# Values estimated by a neural network for real and hypothetical materials (not first-principles results)

- Bi (0001)/CaTiO₃ (100) interface: ML-r²SCAN+rVV10 with HSE06 band edges Schottky barrier Φ_n 0.49 eV